Estimates from a network trained on simulations for possibly hypothetical materials (not first-principles results):

## MnNbN in P4/nmm
ML-r2SCAN results
reflection dip wavelength λ_dip: 475 nm

## AuMgGa₃ in Cmcm
ML-r2SCAN results
reflection dip wavelength λ_dip: 576 nm

## VPd₁₂Sn₃ in Fm3̄m
ML-r2SCAN results
reflection dip wavelength λ_dip: 546 nm

## Sr5Mg3La4 in P4/mbm
ML-r2SCAN results
reflection dip wavelength λ_dip: 483 nm